Estimates for ideal, clean interfaces

R3m NiS(11-20) on P6/mmm ZrB2(11-20) / estimated r2SCAN+rVV10 / work of separation 2.81 J/m²
orthorhombic Mo2C(111) covered by B1 HoS(100) / estimated r2SCAN+rVV10 / work of separation 2.22 J/m²
tetragonal Cu2HgSiTe4(103) covered by FeB-type TiB(001) / estimated r2SCAN+rVV10 (remark: this method failed a lab check: work of separation) / work of separation 2.42 J/m²
Pnma Fe3C(010) on P-3m1 Ta2C(10-10) / estimated r2SCAN+rVV10 / work of separation 5.58 J/m²